Within ML-r2SCAN, monoclinic InGe3 (No. 11) is found to have a daylight through a 10 nm film of 16 %.

Within ML-r2SCAN, orthorhombic ZrNb12Bi2B2P4 (No. 47) is found to have a resistivity times mean free path along best axis of 20 ×10⁻¹⁶ Ω m².

Within ML-r2SCAN, rhombohedral sodium lanthanum sulfide (NaLaS2) (No. 166) is found to have a hole mass (in the ab plane) of 2.3 m_e.

orthorhombic Mn2GaSn (No. 51) was studied in ML-r2SCAN, where its resistivity times mean free path equals 20 ×10⁻¹⁶ Ω m².

Within ML-r2SCAN, hexagonal Ca5MnPb3 (No. 193) is found to have a cohesive energy of 2.9 eV/atom.

trigonal La3InMoNO7 (No. 164) (300 K) was studied in ML-r2SCAN, where its lattice thermal conductivity in 100 nm grains equals 2.4 W/(m K).

Within ML-r2SCAN, tetragonal TcNi2SnPt3 (No. 123) is found to have a highest plasma frequency of 4.0 eV.

Within ML-r2SCAN, cubic Cd4Cu3F12 (No. 204) is found to have a states at the Fermi level of 0.61 per eV per atom.